Estimated by a model fitted to DFT

{"formula": "alpha-aluminum(III) oxide", "sg": "No. 167", "case": "Cd_Al–Sn_Al pair", "xc": "estimated HSE06", "binding energy of the complex for E_F = E_v + E_g/2 (positive = bound) [eV]": 0.59}
{"formula": "monoclinic HfO2", "sg": "P21/c", "case": "Lu on Hf's site next to a vacancy of Hf", "xc": "estimated HSE06", "binding energy of the complex for E_F = E_v + E_g/2 (positive = bound) [eV]": -0.67}
{"formula": "monoclinic gallium sesquioxide", "case": "P_Ga–Li_i pair", "xc": "estimated HSE06", "binding energy of the complex for P_Ga^{+2} + Li_i^{+1} → (P_Ga–Li_i)^{+3} (positive = bound) [eV]": -0.56}
{"formula": "Ir (iridium)", "case": "B_i diffusion", "xc": "ML-predicted r2SCAN", "migration barrier [eV]": 1.38}
{"formula": "diamond (carbon)", "case": "Cu_i–Fe_i pair", "xc": "ML-HSE06", "binding energy of the complex for neutral pair from neutral constituents (positive = bound) [eV]": 2.15}
{"formula": "4H-carborundum", "sg": "No. 186", "case": "Cl_C–Nb_C pair", "xc": "surrogate HSE06", "remark": "shallow levels aren't counted", "(+2/+1) defect level below the bottom of the conduction band [eV]": 0.94}
{"formula": "A-type lanthanum sesquioxide", "case": "K_La–Sr_La pair", "xc": "estimated HSE06", "remark": "shallow levels aren't counted", "(0/−1) defect level below the bottom of the conduction band [eV]": 4.53}
{"formula": "HfZrO4 (hafnium zirconate)", "sg": "No. 7", "case": "Cd_Zr–Na_Hf pair, an ordered alloy", "xc": "ML-estimated HSE06", "remark": "shallow levels aren't counted", "(−3/−5) defect level above the top of the valence band [eV]": 2.04}
{"formula": "Si (elemental silicon)", "case": "bismuth at a substitutional site adjacent to an interstitial vanadium atom", "xc": "ML-estimated HSE06", "binding energy of the complex for neutral pair from neutral constituents (positive = bound) [eV]": 0.55}
{"formula": "monoclinic ZrO2", "sg": "P21/c", "case": "Nb on Zr's site next to W on Zr's site", "xc": "ML-HSE06", "remark": "shallow levels aren't counted", "(+3/+2) defect level above the top of the valence band [eV]": 2.85}
{"formula": "ZnO (zinc monoxide)", "case": "C_O–Se_O pair", "xc": "ML-predicted HSE06", "binding energy of the complex for neutral pair from neutral constituents (positive = bound) [eV]": 0.52}
{"formula": "garnet Y3Al5O12", "case": "Zr_i diffusion, 4+ charge state", "xc": "surrogate r2SCAN", "migration barrier [eV]": 1.52}
{"formula": "low quartz (silicon(IV) oxide)", "case": "Ga_Si–Sn_Si pair", "xc": "ML-estimated HSE06", "binding energy of the complex for Ga_Si^{+1} + Sn_Si^{0} → (Ga_Si–Sn_Si)^{+1} (positive = bound) [eV]": 0.17}
{"formula": "cubic yttrium sesquioxide", "sg": "No. 206", "case": "La_Y–P_O pair", "xc": "ML-estimated HSE06", "remark": "shallow levels aren't counted", "(+1/0) defect level above the top of the valence band [eV]": 2.65}
{"formula": "2H-moly disulfide", "sg": "No. 194", "case": "B_Mo–Co_i pair", "xc": "surrogate HSE06", "remark": "shallow levels aren't counted", "(−1/−2) defect level below the bottom of the conduction band [eV]": 0.7}
{"formula": "zircon (ZrSiO4)", "case": "Mn_Zr–Sc_Zr pair", "xc": "estimated HSE06", "binding energy of the complex for Mn_Zr^{0} + Sc_Zr^{-1} → (Mn_Zr–Sc_Zr)^{-1} (positive = bound) [eV]": 0.04}